Estimated by a model fitted to DFT

formula; theory; remark; work of separation W_sep [J/m^2]
Cmcm ScGe(010) on P4mm PbTiO3(100); ML-r2SCAN+rVV10; this method failed a lab check: work of separation; 2.5
cubic ThN(100)/C49 HfGe2(021) stack; ML-r2SCAN+rVV10; -; 1.9